Machine-learning estimates, not calculations

ML-estimated r²SCAN+rVV10 predicts that a NiSb2(110)/NiMnSb(110) stack has a work of separation of 2 J/m².
ML-estimated r²SCAN+rVV10 gives a CoF2(100)/cubic ZnS(100) stack a work of separation of 1 J/m².
ML-estimated r²SCAN+rVV10 gives a Nb3Al2C(100)/NbIr(100) stack a work of separation of 4.6 J/m².
ML-estimated r²SCAN+rVV10 gives a ThN(111)/La2O2Se(01-11) stack (remark: this method failed a lab check: work of separation) a work of separation of 1.3 J/m².
ML-estimated r²SCAN+rVV10 gives Ti(0001)/rutile-type TiO2(100) (remark: this method failed a lab check: a work of adhesion's change between two substrates) a work of separation of 3.3 J/m².
ML-estimated r²SCAN+rVV10 predicts that a ZrTe2(0001)/Pd3Sn(110) stack has a work of separation of 1.4 J/m².
ML-estimated r²SCAN+rVV10 predicts that P3121 IrGe4(10-11) on P63/mmc VP(10-10) has a work of separation of 1.7 J/m².
ML-estimated r²SCAN+rVV10 gives Fd-3m ZnAl2S4(110) on F-43m BeSe(110) a work of separation of 0.5 J/m².
ML-estimated r²SCAN+rVV10 gives a MgPd(100)/Sr2Si(100) stack (remark: this method failed a lab check: work of separation) a work of separation of 1.8 J/m².
ML-estimated r²SCAN+rVV10 predicts that an Ir(111)/Nb5N6(10-12) stack has a work of separation of 3 J/m².
ML-estimated r²SCAN+rVV10 predicts that a Cd(10-11)/HfRu(110) stack has a work of separation of 2.7 J/m².
ML-estimated r²SCAN+rVV10 predicts that Fm-3m NbC(100) on I-42m Cu2CdSiTe4(001) (remark: this method failed a lab check: work of separation) has a work of separation of 1 J/m².
ML-estimated r²SCAN+rVV10 predicts that a TiAl(110)/tetragonal MoO2(100) stack has a work of separation of 2.8 J/m².
ML-estimated r²SCAN+rVV10 gives a Ge3N4(10-10)/Ag3PO4(110) stack a work of separation of 1.8 J/m².
ML-estimated r²SCAN+rVV10 gives a ScPd3(100)/Sn(110) stack a work of separation of 2.9 J/m².
ML-estimated r²SCAN+rVV10 gives an YPt3(111)/BAs(111)A stack (remark: this method failed a lab check: work of separation) a work of separation of 2.9 J/m².